Machine-learning estimates, not calculations

estimated hybrid DFT (HSE06) run on c-Si, complex formed by H at an interstitial site and Li at an interstitial site finished: binding energy for H_i (q = -1) + Li_i (q = +1) → (H_i-Li_i) (q = 0) (energy cost of separating the pair) = 1.09 eV
ML-predicted hybrid DFT (HSE06) run on ZrSiO4 in I41/amd, La on Si's site next to Zn on Si's site finished: binding energy for La_Si (q = 0) + Zn_Si (q = -1) → (La_Si-Zn_Si) (q = -1) (energy cost of separating the pair) = 0.69 eV
ML-estimated hybrid DFT (HSE06) run on 4H-SiC, complex formed by a C-on-Si antisite and Cl at an interstitial site finished: binding energy for neutral pair from neutral constituents (energy cost of separating the pair) = 1.86 eV
estimated hybrid DFT (HSE06) run on ordered Hf0.5Zr0.5O2 in Pc, complex formed by a Re-on-Zr substitution and a Zn-on-Zr substitution, ordered alloy finished: binding energy for Re_Zr (q = +1) + Zn_Zr (q = -2) → (Re_Zr-Zn_Zr) (q = -1) (energy cost of separating the pair) = 0.49 eV
estimated hybrid DFT (HSE06) run on tungstenite (WS2) in P6_3/mmc, complex formed by a Si-on-W substitution and a Ti-on-W substitution finished: binding energy for neutral pair from neutral constituents (energy cost of separating the pair) = 0.13 eV
ML-predicted hybrid DFT (HSE06) run on cubic BAs in F-43m, complex formed by a Ca-on-B substitution and a P-on-As substitution finished: binding energy for Fermi energy at the conduction band edge (energy cost of separating the pair) = 0.5 eV
ML-predicted hybrid DFT (HSE06) run on wurtzite GaN in P6_3mc, complex formed by a C-on-Ga substitution and Na at an interstitial site finished: binding energy for Fermi energy at mid-gap (energy cost of separating the pair) = 0.24 eV
ML-estimated hybrid DFT (HSE06) run on InGaZnO4 in P2/m, complex formed by an Al-on-Zn substitution and N at an interstitial site, ordered alloy finished: binding energy for neutral pair from neutral constituents (energy cost of separating the pair) = 1.59 eV
ML-predicted hybrid DFT (HSE06) run on ZB GaAs, complex formed by a Se-on-As substitution and Cl at an interstitial site finished: binding energy for Se_As (q = +1) + Cl_i (q = -1) → (Se_As-Cl_i) (q = 0) (energy cost of separating the pair) = 0.6 eV
surrogate hybrid DFT (HSE06) run on 2H-WSe2, complex formed by an Al-on-W substitution and a Ba-on-W substitution finished: binding energy for Al_W (q = -1) + Ba_W (q = +1) → (Al_W-Ba_W) (q = 0) (energy cost of separating the pair) = 1.65 eV
ML-predicted hybrid DFT (HSE06) run on hexagonal GeO2, complex formed by a Si-on-Ge substitution and a Sr-on-Ge substitution finished: binding energy for Si_Ge (q = 0) + Sr_Ge (q = -1) → (Si_Ge-Sr_Ge) (q = -1) (energy cost of separating the pair) = 0.51 eV
ML-hybrid DFT (HSE06) run on HfO2 in Pca2_1, complex formed by a S-on-O substitution and Cr at an interstitial site finished: binding energy for S_O (q = 0) + Cr_i (q = -1) → (S_O-Cr_i) (q = -1) (energy cost of separating the pair) = 0.62 eV
ML-hybrid DFT (HSE06) run on CuAu-I ordered InGaAs2 in P-4m2, La on Ga's site next to interstitial H, an ordered alloy finished: binding energy for Fermi energy at the conduction band edge (energy cost of separating the pair) = 0.27 eV
ML-predicted hybrid DFT (HSE06) run on bixbyite In2O3 in Ia-3, complex formed by a Te-on-O substitution and N at an interstitial site finished: binding energy for Te_O (q = +2) + N_i (q = +1) → (Te_O-N_i) (q = +3) (energy cost of separating the pair) = 0.21 eV
ML-estimated hybrid DFT (HSE06) run on m-ZrO2, complex formed by a Cl-on-O substitution and Ni at an interstitial site finished: binding energy for Cl_O (q = 0) + Ni_i (q = 0) → (Cl_O-Ni_i) (q = 0) (energy cost of separating the pair) = 0.57 eV
ML-predicted hybrid DFT (HSE06) run on hexagonal BN, complex formed by a Cu-on-B substitution and a missing B atom finished: binding energy for Cu_B (q = -2) + v_B (q = -1) → (Cu_B-v_B) (q = -3) (energy cost of separating the pair) = 0.01 eV